Machine-learning estimates, not calculations

We ran ML-predicted r2SCAN+rVV10 on Ba (110) on a CoSi (001) substrate (remark: this method has passed no lab check, and failed one on pairs that react) and found that its ideal work of separation is 2.18 J m-2.
When Ho2O2Se (01-11) [P-3m1]/SrTa2O6 (100) [Pnma] is calculated with ML-predicted r2SCAN+rVV10, the ideal work of separation is 1.03 J m-2.
When V3Si (100) [Pm-3n]/Ca4P2O (001) [I4/mmm] is calculated with ML-predicted r2SCAN+rVV10 (remark: this method failed a lab check: work of separation), the ideal work of separation is 2.25 J m-2.
When YB6 (110) [Pm-3m]/Co2FeAl (110) [Fm-3m] is calculated with ML-predicted r2SCAN+rVV10, the ideal work of separation is 3.69 J m-2.
We ran ML-predicted r2SCAN+rVV10 on HoTl (100) [Pm-3m]/Ti2O3 (01-12) [R-3c] and found that its ideal work of separation is 2.8 J m-2.
We ran ML-predicted r2SCAN+rVV10 on MgAl2O4 (100) [Fd-3m]/CsF (100) [Fm-3m] and found that its ideal work of separation is 1.3 J m-2.
We ran ML-predicted r2SCAN+rVV10 on Ag (001) on a ReB2 (10−10) substrate (remark: this method has passed no lab check, and failed one on pairs that react) and found that its ideal work of separation is 2.98 J m-2.
When TiRe (110) [Pm-3m]/HfSe3 (001) [P2_1/m] is calculated with ML-predicted r2SCAN+rVV10 (remark: this method failed a lab check: work of separation), the ideal work of separation is 2.84 J m-2.
We ran ML-predicted r2SCAN+rVV10 on Ti5Si3 (10-10) [P6_3/mcm]/CuI (110) [F-43m] (remark: this method failed a lab check: work of separation) and found that its ideal work of separation is 1.95 J m-2.
When IrO2 (100) [P4_2/mnm]/NbRu (101) [P4/mmm] is calculated with ML-predicted r2SCAN+rVV10, the ideal work of separation is 4.89 J m-2.
When Nb4N5 (001) [I4/m]/CdS (11-20) [P6_3mc] is calculated with ML-predicted r2SCAN+rVV10 (remark: this method failed a lab check: work of separation), the ideal work of separation is 1.06 J m-2.
We ran ML-predicted r2SCAN+rVV10 on F-43m ZnS(110) on P21/c Sr2B2O5(100) and found that its ideal work of separation is 0.68 J m-2.
We ran ML-predicted r2SCAN+rVV10 on YIr2 (110) [Fd-3m]/Cu2O (110) [Pn-3m] (remark: this method failed a lab check: work of separation) and found that its ideal work of separation is 3.11 J m-2.
We ran ML-predicted r2SCAN+rVV10 on RuAl (110) on a CeO2 (110) substrate (remark: this method failed a lab check: a work of adhesion's change between two substrates) and found that its ideal work of separation is 2 J m-2.
We ran ML-predicted r2SCAN+rVV10 on Ni3Ge (100) [Pm-3m]/Ti9Se2 (010) [Pbam] and found that its ideal work of separation is 4.1 J m-2.
When ZrRh3 (111) [Pm-3m]/Pd (111) [Fm-3m] is calculated with ML-predicted r2SCAN+rVV10, the ideal work of separation is 4.63 J m-2.
We ran ML-predicted r2SCAN+rVV10 on BAsO4 (100) [I-4]/Ag2SiS3 (001) [P2_1/c] and found that its ideal work of separation is 0.26 J m-2.
When YNi2 (100) [Fd-3m]/YAlO3 (100) [Pnma] is calculated with ML-predicted r2SCAN+rVV10 (remark: this method failed a lab check: work of separation), the ideal work of separation is 1.96 J m-2.
We ran ML-predicted r2SCAN+rVV10 on CsAgO (110) [I4/m]/WSe2 (0001) [P6_3/mmc] and found that its ideal work of separation is 0.34 J m-2.
When Fm-3m Fe3Si(111) on P4/nmm LaOF(101) is calculated with ML-predicted r2SCAN+rVV10 (remark: this method failed a lab check: work of separation), the ideal work of separation is 1.73 J m-2.
We ran ML-predicted r2SCAN+rVV10 on Ce(001) on PdSi(011) (MnP structure) (remark: this method has passed no lab check, and failed one on pairs that react) and found that its ideal work of separation is 3.14 J m-2.
When Pt2Si (112) [I4/mmm]/ScAlN2 (010) [Pmc2_1] [wurtzite (10-10)] is calculated with ML-predicted r2SCAN+rVV10 (remark: this method failed a lab check: work of separation), the ideal work of separation is 2.4 J m-2.
When ZrSi (001) [Cmcm]/SiO2 (10-10) [P3_221] is calculated with ML-predicted r2SCAN+rVV10 (remark: this method failed a lab check: work of separation), the ideal work of separation is 2.9 J m-2.
When HfO2 (101) [P4_2/nmc]/4H SiC (0001)A is calculated with ML-predicted r2SCAN+rVV10, the ideal work of separation is 2.36 J m-2.